# A fitted model's guesses for materials that may not exist

Task: estimate the ML-r2SCAN with HSE06's shift result for amorphous In58B20Si19La3 oxide (remark: a learned potential made the glass; this method failed a lab check).
Answer: estimated E_Tauc 3.3 eV

Q: What does ML-r2SCAN with HSE06's shift give for amorphous P12Ge8S70Si10 (remark: a learned potential made the glass; this method failed a lab check)?
A: The estimated E_Tauc is 2.5 eV.

Q: What does ML-r2SCAN with HSE06's shift give for amorphous Ni67Si33 oxide (remark: a learned potential made the glass; this method failed a lab check)?
A: The estimated E_Tauc is 4.5 eV.

Q: What does ML-r2SCAN with HSE06's shift give for amorphous Bi44Y28Ga24Al4 oxide (remark: a learned potential made the glass; this method failed a lab check)?
A: The estimated E_Tauc is 3.4 eV.

Task: estimate the ML-r2SCAN with HSE06's shift result for amorphous Sb70Si30 (remark: a learned potential made the glass; this method failed a lab check).
Answer: estimated E_Tauc 0.3 eV

Task: estimate the ML-r2SCAN with HSE06's shift result for Ge12Te31Se57 glass (at.%) (remark: a learned potential made the glass; this method failed a lab check).
Answer: estimated E_Tauc 1.0 eV

Q: What does ML-r2SCAN with HSE06's shift give for HfO2–WO3 glass (52 mol% HfO2, 48 mol% WO3) (remark: a learned potential made the glass; this method failed a lab check)?
A: The estimated E_Tauc is 4.2 eV.

Q: What does ML-r2SCAN with HSE06's shift give for amorphous Ni72Zr28 oxide (remark: a learned potential made the glass; this method failed a lab check)?
A: The estimated E_Tauc is 4.4 eV.

Task: estimate the ML-r2SCAN with HSE06's shift result for K23Ga8Si13Se56 glass (at.%) (remark: a learned potential made the glass; this method failed a lab check).
Answer: estimated E_Tauc 2.4 eV

Task: estimate the ML-r2SCAN with HSE06's shift result for amorphous Zr64La16Ti12Si8 oxide (remark: a learned potential made the glass; this method failed a lab check).
Answer: estimated E_Tauc 4.6 eV

Task: estimate the ML-r2SCAN with HSE06's shift result for SiO2–Nb2O5–MgO–WO3 glass (69.7 mol% SiO2, 12.4 mol% Nb2O5, 12.4 mol% MgO, 5.6 mol% WO3) (remark: a learned potential made the glass; this method failed a lab check).
Answer: estimated E_Tauc 4.6 eV

Q: What does ML-r2SCAN with HSE06's shift give for amorphous Mg75Co25 oxide (remark: a learned potential made the glass; this method failed a lab check)?
A: The estimated E_Tauc is 3.8 eV.

Q: What does ML-r2SCAN with HSE06's shift give for Al2O3–Sc2O3–HfO2–SiO2 glass (30.8 mol% Al2O3, 19.5 mol% Sc2O3, 25.6 mol% HfO2, 24.1 mol% SiO2) (remark: a learned potential made the glass; this method failed a lab check)?
A: The estimated E_Tauc is 5.9 eV.

Task: estimate the ML-r2SCAN with HSE06's shift result for Si0.45Al0.38Ca0.17ON0.43 glass (remark: a learned potential made the glass; this method failed a lab check).
Answer: estimated E_Tauc 5.3 eV

Q: What does ML-r2SCAN with HSE06's shift give for Ge56Sb40S4 glass (at.%) (remark: a learned potential made the glass; this method failed a lab check)?
A: The estimated E_Tauc is 0.3 eV.

Q: What does ML-r2SCAN with HSE06's shift give for amorphous Si58Sr26Al16 oxide (remark: a learned potential made the glass; this method failed a lab check)?
A: The estimated E_Tauc is 6.4 eV.